Machine-learning estimates for known or invented materials (not first-principles results)

crystal	space group	method	Fermi velocity v_F (rms) [×10⁵ m/s]
SrPt4Zn12	Im-3	ML-r²SCAN	6.36
PaCo3B2	P6/mmm	ML-r²SCAN	3.91